Estimated by a model fitted to DFT

ML-estimated HSE06 gives the complex formed by Zr-site Sc and Hf-site W in HfZrO4 [Pc, #7] (ordered arrangement of the alloy atoms) a pairing energy ((Sc_{Zr}–W_{Hf})′′ formed from Sc_{Zr}′ + W_{Hf}′, energy cost of separating the pair) of -0.08 eV.